Machine-learning estimates, not calculations

## zinc-blende InP in F-43m, La in place of one In atom paired with Sn substituting for In
ML-predicted HSE06 results
complex binding energy for total charge +1: 0.03 eV

## alpha-Al2O3 in R-3c, Ca_Al-P_Al pair
ML-HSE06 results
stabilization energy of the pair in Ca_Al(0) + P_Al(+2) → Ca_Al–P_Al(+2): 0.63 eV